{"compound": "LiBr (100) [Fm-3m]/CdS (10-10) [P63mc]", "method": "ML-r2SCAN+rVV10", "remark": "this method failed a lab check", "work of separation [J/m²]": 0.32}